Compound & Space group & Case & Theory & Remark & Result \\
\hline
RbBrO3 & R3m & - & ML-r2SCAN+rVV10, without spin-orbit coupling, over all directions & - & CBM effective mass 0.81 m0 \\
Ba3CaGe2 & Ibam & (010) surface & ML-r2SCAN+rVV10 & - & E$_{vac}$ − E$_F$ 1.94 eV \\
hexagonal Zr$_3$V$_3$SiAs$_2$ & P$\bar{6}$2m & - & ML-r²SCAN & - & bulk modulus K 149 GPa \\
ZnInYO4 & Imma & - & ML-r²SCAN & - & bulk modulus K 147 GPa \\
Sr2Ga2O5 & Ima2 & (010) surface & ML-r2SCAN+rVV10 & - & surface energy σ 1.36 J/m^2 \\
orthorhombic Cs$_{12}$La$_9$Y$_3$Re$_2$O$_{31}$ & Cmc2$_1$ & - & ML-r²SCAN & - & electronic contribution to the dielectric constant 3.75 \\
KLa12Sn2TiO24 & R-3 & - & ML-r²SCAN & - & predicted E$_{gap}$ 0.71 eV \\
a-Si$_{0.88}$Ti$_{0.06}$Y$_{0.06}$O$_{1.177}$N$_{0.529}$ & - & - & an ML model of a learned potential & - & density 2.75 g/cm^3 \\
tetragonal ZrPt$_4$Sc$_2$ & P4$_2$/mnm & - & ML-r²SCAN & - & bare plasma frequency ω$_{pl}$ 3.51 eV \\
Ge(111) contacted by CuZn & - & - & ML-r2SCAN with HSE06 band edges & this method failed a lab check & electron Schottky barrier 0.62 eV \\
SrCaFe4Pb2O12 & P-1 & - & ML-r2SCAN+U & - & CBM effective mass 0.51 m0 \\
glassy Zr$_{0.61}$Zn$_{0.39}$O$_{0.05}$N$_{1.04}$ & - & - & ML-r²SCAN & a learned potential made the glass & static dielectric constant 25.7 \\
NaPO2 & R-3m & (10-10) surface, from the bulk band edges & ML-HSE06 & - & ionization energy 5.49 eV \\
monoclinic MgAl$_4$O$_7$ & C2/c & (100) surface plane, from the bulk band edges & ML-HSE06 & - & ionization energy 8.61 eV \\
monoclinic Sc$_4$Al$_3$V$_4$Ge$_4$S$_{24}$ & P2 & - & ML-r²SCAN & - & CBM effective mass 5.2 m0 \\
Bi$_2$Se$_3$O$_{10}$(100) with a SiS$_2$(100) overlayer & - & - & ML-r2SCAN+rVV10 with HSE06 band edges & - & valence band offset E$_v$(SiS$_2$) − E$_v$(Bi$_2$Se$_3$O$_{10}$) 1.91 eV \\